- crystalline MoSc–a-HfO<sub>2</sub> interface: ML-DFT (r2SCAN) (remark: a learned potential made the glass; this method failed a lab check) effective work function 3.46 eV